Machine-learning estimates, not calculations

m-HfO2, nearest-neighbour configuration of substitutional Be on the Hf site and the Si_Hf substitutional defect by surrogate HSE06 → stabilization energy of the pair in Be_Hf(-2) + Si_Hf(-1) → Be_Hf–Si_Hf(-3) 0.35 eV